These calculated values have been blurred a little, so none is exact

CaF2 in Fm-3m, Au migration by the interstitial mechanism, fluorite-type, charge -1 / approximate r2SCAN (remark: In r2SCAN a form with the displaced host atom further from the guest, or the host further rearranged, lies up to 0.6 eV below the lowest compact form; The lowest form's or the saddle's largest moves, in the smaller cell and then in HSE06, add up to over 0.8 Å, so HSE06's value is less sure) / migration barrier (within the (1 1 1) plane) 0.03 eV
AlAs in F-43m, Si_int, q = 0, zinc-blende / approximate HSE06 (remark: At the highest saddle the closed shell isn't the lowest electronic state; If the spin changes on the way, to 2 unpaired electrons, the barrier in r2SCAN could be as low as 0.52 eV) / kinetic barrier to long-range diffusion (in all three dimensions) 0.91 eV
HfSiO4, interstitially diffusing Ti carrying total charge +2, zircon-type, unpaired electrons: 2 / approximate r2SCAN / kinetic barrier to long-range diffusion (along [0 0 1]) 0.74 eV
GaN, Co_int in charge state +1, wurtzite, unpaired electrons: 2 / approximate r2SCAN / energy barrier for diffusion (excluding formation) (within the (0 0 1) plane) 0.89 eV
Y2O3, Hf_Y + V_Y complex in charge state -2, bixbyite / approximate r2SCAN / long-range migration barrier (in all three dimensions) 3.21 eV
SnO2 in P42/mnm, Mg substituting Sn and migrating via a Sn vacancy in charge state -6, rutile / approximate r2SCAN (remark: r2SCAN's barrier changed by -0.51 eV from the smaller supercell to the larger, so it may not be converged in the cell's size; The guest and the vacancy have formal charges of one sign, so they may repel, and be kept together only by the definition; In r2SCAN a form with the empty site further from the guest, or the host further rearranged, lies up to 1.0 eV below the lowest compact form; In r2SCAN, at the lowest form, a mostly filled level lies 0.35 eV above the host's conduction edge, so with that method's gap the defect may not hold this charge there) / migration barrier (in all three dimensions) 1.71 eV
Au, F on interstitial sites, fcc / approximate r2SCAN / kinetic barrier to long-range diffusion (in all three dimensions) 0.09 eV
ZrO2, N_O–V_O complex with charge +1, monoclinic / approximate HSE06 / kinetic barrier to long-range diffusion (within the (1 0 0) plane) 2.61 eV
YOF in R-3m, He migration by the interstitial mechanism, rhombohedral, charge 0 / approximate r2SCAN / hopping barrier for long-range diffusion (within the (0 0 1) plane) 1.62 eV
Al2O3 in R-3c, migration of interstitial nickel, corundum, charge +2, unpaired electrons: 2 / approximate r2SCAN (remark: By the program's test, r2SCAN's top is a crossing of two electronic states, and not a smooth saddle) / migration barrier (in all three dimensions) 3.38 eV
monoclinic HfO2, diffusing In interstitials carrying total charge +1 / approximate r2SCAN / energy barrier for diffusion (excluding formation) (within the (1 0 0) plane) 1.95 eV
Pt, vacancy-mediated Co_Pt (V_Pt partner), fcc / approximate r2SCAN (remark: In r2SCAN the guest polarises the host, so that the supercell has 24 Bohr magnetons at the lowest form, and 20 at the saddle; The program warned of saddle_point at the lowest form or on the highest hop, so an electronic state may not be the lowest) / diffusion barrier (in all three dimensions) 1.68 eV